Compound  Theory  Remark  φBn [eV]
Sc3RuC4/BAs(001) metal-semiconductor junction  ML-r2SCAN with HSE06 band edges  this method failed a lab check  1.00
RhBi2/c-BN(110) metal-semiconductor junction  ML-r2SCAN with HSE06 band edges  this method failed a lab check  2.33
GdB6/AlGaN2(0001) metal-semiconductor junction  ML-r2SCAN with HSE06 band edges  this method failed a lab check; 4f levels left out  0.60
MoSi2 on N-terminated diamond(001)  ML-r2SCAN with HSE06 band edges  this method failed a lab check  3.20
TiCu2Al on Ge(111)  ML-r2SCAN with HSE06 band edges  this method failed a lab check  0.40
Cu2Sb/InP(110) metal-semiconductor junction  ML-r2SCAN with HSE06 band edges  this method failed a lab check  0.37
Pt3Sn/β-Ga2O3(-201) metal-semiconductor junction  ML-r2SCAN with HSE06 band edges  this method failed a lab check  0.92
Pt2Ge/α-Ga2O3(11-20) metal-semiconductor junction  ML-r2SCAN with HSE06 band edges  this method failed a lab check  1.03
Mg2Au on Si(001), with segregated In  ML-r2SCAN with HSE06 band edges  this method failed a lab check  0.49
Rh2Si/AlGaAs2(110) metal-semiconductor junction  ML-r2SCAN with HSE06 band edges  this method failed a lab check  0.84
YPt2/c-BN(110) metal-semiconductor junction  ML-r2SCAN with HSE06 band edges  this method failed a lab check  2.53
YCu5 on Si(111), with segregated Te  ML-r2SCAN with HSE06 band edges  this method failed a lab check  0.30